Predictions of a model fitted to DFT for real and hypothetical materials

When Ba4MgSe5 [R-3m] (at 300 K) is calculated with ML-r2SCAN+rVV10, the κL is 1.52 W/mK.

When Pd₂Bi [C2/m, #12] is calculated with ML-DFT-r2SCAN, the atomization energy per atom with SOC is 3.49 eV per atom.

When LaPdIrSi [P4/nmm, #129] is calculated with ML-DFT-r2SCAN, the D(EF) with spin-orbit interaction is 0.390 per eV per atom.

We ran ML-DFT-r2SCAN on TiPd₄Cu₃ [Im3̄m, #229] and found that its cohesive energy is 4.40 eV per atom.

We ran ML-r2SCAN + spin-orbit coupling on Ca₂HfCrSnTeO₁₂ [P1̄, #2] and found that its conduction-band spin-splitting coefficient α is 0.0000 eV Å.

When Cu₃SiTe [P2₁, #4] is calculated with ML-r2SCAN+rVV10, the average speed of sound is 2.27 km s⁻¹.

We ran ML-r2SCAN+rVV10 and r2SCAN on C₁₂H₂₄Br₂CaN₆O₇ [C2, #5] and found that its C13 is 15 GPa.

We ran ML-r2SCAN and r2SCAN+rVV10 on ZnSc₂TeSe₃ [P1, #1] and found that its birefringence δ is 0.103.

We ran ML-r2SCAN+rVV10 on BaYCuTe₂S [Cmcm, #63] and found that its C12 is 34 GPa.

When Sr₃Mn₂ZrO₉ [P3̄m1, #164] is calculated with ML-r2SCAN+U and HSE06, the IR intensity summed over all modes is 23795 km/mol.

When SrSnSe₂ [I4̄2d, #122] is calculated with ML-r2SCAN+rVV10, the electron effective mass along [001] is 0.44 m₀.

When C₁₄H₉RuN₆S [P1̄, #2] is calculated with ML-r2SCAN+rVV10, the bulk modulus of elasticity is 13 GPa.

When a substitutional O impurity at the P site in ZnGaPS [Pbcn, #60] is calculated with ML-r2SCAN+rVV10 with HSE06 band edges (remark: further charges may be stable), the donor level (+/0) below Ec is 0.97 eV.

When CaNi₁₂ [I4/mmm, #139] is calculated with ML-DFT-r2SCAN, the fraction of incident sunlight absorbed by an opaque specimen is 32.0 %.

We ran ML-DFT-r2SCAN on ZrNbV2Ge2 [P4mm] and found that its phonon contribution to the Helmholtz free energy (T = 200 K) is 22.8 meV atom⁻¹.

We ran ML-r2SCAN+rVV10 on Zn (0001) on Mo-terminated CuAl2-type Mo₂B (001) (remark: this method failed a lab check) and found that its Young contact angle θY is 0 degrees.

We ran ML-DFT-r2SCAN on CaHfAgGe2 [P4/mbm] and found that its real dielectric function ε1(633 nm) is 5.5.

When Mg7CoSi4O16 [P-1] (at 300 K) is calculated with ML-r2SCAN+U, the 100 × κC/(κP + κC) is 7.9.

When RbTmO₂ (0001)/hexagonal ZnS (0001)A, fit 2 is calculated with ML-r2SCAN+rVV10, the interfacial dipole energy is -2.02 eV.

When Rb₃NbO₂S₂ [Fmm2, #42] is calculated with ML-r2SCAN+rVV10 shifted to the HSE06 gap, the 589 nm refractive index is 1.94.

We ran ML-r2SCAN+rVV10 on Rb₂Mg₆Sb₅HO [I4/mcm, #140] and found that its estimated slope of Eg versus the natural logarithm of volume is 0.11 eV.

When Na₂Rh₂PbO₆ [P6₁22, #178] is calculated with ML-DFT-HSE06, the estimated electronic band gap Eg with SOC included is 2.28 eV.

When Cs₁₅K₂Rb₃Mo₁₀S₄₀ [P1, #1] is calculated with ML-r2SCAN+rVV10, the total magnetic moment per atom is 0.000 μB/atom.

We ran ML-r2SCAN+rVV10 on titanium niobium tantalum oxide glass (Nb/(Ti+Nb+Ta) = 0.33, Ta/(Ti+Nb+Ta) = 0.32) (remark: a learned potential made the glass) and found that its mean nearest-neighbour bond distance is 1.948 angstrom.